Estimated by a model fitted to DFT

Compound, Space group, System, Theory, Result
2H-AlN, -, Ta replacing Al adjacent to Be replacing Al (Ta_Al–Be_Al), ML-estimated HSE06 hybrid DFT, "binding energy E_b (Fermi level at the valence band maximum, isolated defects minus complex) 0.22 eV"
wurtzite GaN, -, interstitial N adjacent to Be in an interstitial position (Nᵢ–Beᵢ), estimated HSE06 hybrid DFT, "binding energy E_b (Beᵢ²⁺ + Nᵢ¹⁺ → (Beᵢ–Nᵢ)³⁺, isolated defects minus complex) -0.85 eV"
3C-SiC, -, Li in an interstitial position adjacent to a vacant C site (Liᵢ–Va_C), ML-HSE06 hybrid DFT, "binding energy E_b (neutral pair from neutral constituents, isolated defects minus complex) 1.36 eV"
beta-Ga2O3, C2/m, In on Ga's site next to Li on Ga's site, ML-predicted HSE06 hybrid DFT, "binding energy E_b (In_Ga⁰ + Li_Ga²⁻ → (In_Ga–Li_Ga)²⁻, isolated defects minus complex) 0.04 eV"
sapphire (Al₂O₃), -, Fe replacing Al adjacent to Cu replacing Al (Fe_Al–Cu_Al), ML-predicted HSE06 hybrid DFT, "binding energy E_b (Cu_Al¹⁺ + Fe_Al²⁺ → (Cu_Al–Fe_Al)³⁺, isolated defects minus complex) -0.33 eV"